Surrogate-model predictions

Formula  Space group  System  Method  Result
InGaZnO4  P2/m  Y on In's site next to a vacancy of In, an ordered alloy  ML-estimated HSE06 hybrid DFT  binding energy (positive if they attract) (Y_In(0) + v_In(-3) → Y_In–v_In(-3)) 0.16 eV
diamond cubic Si  Fd-3m  Ag on Si's site next to interstitial vanadium (V, which isn't a vacancy)  ML-estimated HSE06 hybrid DFT  binding energy (positive if they attract) (Fermi level at the valence band's top) 0.9 eV
4H-SiC  P63mc  Se on C's site next to Ta on C's site  ML-estimated HSE06 hybrid DFT  binding energy (positive if they attract) (Se_C(0) + Ta_C(0) → Se_C–Ta_C(0)) 0.64 eV
corundum (Al2O3)  -  defect pair of O-site Te and Al-site Mo  ML-estimated HSE06 hybrid DFT  binding energy (positive if they attract) (Fermi level at the valence band's top) -2.51 eV